CoAl on amorphous ZrO2 by ML-r2SCAN (remark: a learned potential made the glass) → work of adhesion W_ad for rigid separation 2.45 J m⁻²
Ir3Bi on amorphous HfO2 by ML-r2SCAN (remark: a learned potential made the glass) → work of adhesion W_ad for rigid separation 0.32 J m⁻²
film of Zn3Mn on amorphous ZrO2, interfacial oxygen 2 nm⁻² by ML-r2SCAN (remark: a learned potential made the glass) → work of adhesion W_ad for rigid separation 1.86 J m⁻²
film of Os3Ir on amorphous HfO2, interfacial oxygen 4.5 nm⁻² by ML-r2SCAN (remark: a learned potential made the glass) → work of adhesion W_ad for rigid separation 2.17 J m⁻²
film of crystalline Hf3BaN4 on amorphous Al2O3, interfacial oxygen 4.5 nm⁻² by ML-r2SCAN (remark: a learned potential made the glass) → work of adhesion W_ad for rigid separation 3.79 J m⁻²
film of V3Ca on amorphous ZrO2 by ML-r2SCAN (remark: a learned potential made the glass) → work of adhesion W_ad for rigid separation 3.22 J m⁻²
film of Ru3Zr on amorphous HfO2, interfacial oxygen 2 nm⁻² by ML-r2SCAN (remark: a learned potential made the glass) → work of adhesion W_ad for rigid separation 3.31 J m⁻²
film of MoRe on amorphous HfSiO4 by ML-r2SCAN (remark: a learned potential made the glass) → work of adhesion W_ad for rigid separation 1.80 J m⁻²
film of crystalline Y on amorphous ZrO2 by ML-r2SCAN (remark: a learned potential made the glass) → work of adhesion W_ad for rigid separation 5.00 J m⁻²
film of Mo3Ta on amorphous HfO2, interfacial oxygen 4.5 nm⁻² by ML-r2SCAN (remark: a learned potential made the glass) → work of adhesion W_ad for rigid separation 3.18 J m⁻²
film of Cd3Tl on amorphous ZrO2, interfacial oxygen 2 nm⁻² by ML-r2SCAN (remark: a learned potential made the glass) → work of adhesion W_ad for rigid separation 1.79 J m⁻²
largely disordered CaTi on amorphous Al2O3 with 7 O/nm² between them by ML-r2SCAN (remark: a learned potential made the glass) → work of adhesion W_ad for rigid separation 2.69 J m⁻²
film of Pt3Mg on amorphous Al2O3 by ML-r2SCAN (remark: a learned potential made the glass) → work of adhesion W_ad for rigid separation 1.81 J m⁻²
film of crystalline Ta3ZrC4 on amorphous Al2O3, interfacial oxygen 4.5 nm⁻² by ML-r2SCAN (remark: a learned potential made the glass) → work of adhesion W_ad for rigid separation 2.43 J m⁻²
film of Ga3Co on amorphous Al2O3 by ML-r2SCAN (remark: a learned potential made the glass) → work of adhesion W_ad for rigid separation 0.63 J m⁻²
film of Hf3Tl on amorphous Al2O3 by ML-r2SCAN (remark: a learned potential made the glass) → work of adhesion W_ad for rigid separation 1.95 J m⁻²
film of Ir3Si on amorphous SiO2 by ML-r2SCAN (remark: a learned potential made the glass) → work of adhesion W_ad for rigid separation 0.56 J m⁻²
film of Al3Tl on amorphous Al2O3 by ML-r2SCAN (remark: a learned potential made the glass) → work of adhesion W_ad for rigid separation 1.15 J m⁻²
Ag3Al on amorphous Al2O3 by ML-r2SCAN (remark: a learned potential made the glass) → work of adhesion W_ad for rigid separation 0.89 J m⁻²
film of Au3Ga on amorphous HfO2, interfacial oxygen 7 nm⁻² by ML-r2SCAN (remark: a learned potential made the glass) → work of adhesion W_ad for rigid separation 3.60 J m⁻²
film of crystalline Zr3ScC4 on amorphous HfSiO4, interfacial oxygen 7 nm⁻² by ML-r2SCAN (remark: a learned potential made the glass) → work of adhesion W_ad for rigid separation 1.42 J m⁻²
film of Ni3Ga on amorphous ZrO2, interfacial oxygen 4.5 nm⁻² by ML-r2SCAN (remark: a learned potential made the glass) → work of adhesion W_ad for rigid separation 2.65 J m⁻²
film of crystalline ScTaN2 on amorphous ZrO2 by ML-r2SCAN (remark: a learned potential made the glass) → work of adhesion W_ad for rigid separation 2.48 J m⁻²
film of largely disordered LaCr on amorphous ZrO2 by ML-r2SCAN (remark: a learned potential made the glass) → work of adhesion W_ad for rigid separation 4.09 J m⁻²
film of crystalline AlW on amorphous SiO2 by ML-r2SCAN (remark: a learned potential made the glass) → work of adhesion W_ad for rigid separation 1.38 J m⁻²
film of crystalline CaN on amorphous HfSiO4, interfacial oxygen 7 nm⁻² by ML-r2SCAN (remark: a learned potential made the glass) → work of adhesion W_ad for rigid separation 2.32 J m⁻²
film of largely disordered Al3W on amorphous Al2O3, interfacial oxygen 7 nm⁻² by ML-r2SCAN (remark: a learned potential made the glass) → work of adhesion W_ad for rigid separation 2.35 J m⁻²
film of TaNb on amorphous Al2O3 by ML-r2SCAN (remark: a learned potential made the glass) → work of adhesion W_ad for rigid separation 2.99 J m⁻²
film of ZrSi3 on amorphous Al2O3, interfacial oxygen 7 nm⁻² by ML-r2SCAN (remark: a learned potential made the glass) → work of adhesion W_ad for rigid separation 2.21 J m⁻²
film of CaMg on amorphous HfO2, interfacial oxygen 7 nm⁻² by ML-r2SCAN (remark: a learned potential made the glass) → work of adhesion W_ad for rigid separation 3.34 J m⁻²
film of CrPt on amorphous HfO2, interfacial oxygen 7 nm⁻² by ML-r2SCAN (remark: a learned potential made the glass) → work of adhesion W_ad for rigid separation 2.86 J m⁻²
film of PtIr on amorphous ZrO2 by ML-r2SCAN (remark: a learned potential made the glass) → work of adhesion W_ad for rigid separation 1.65 J m⁻²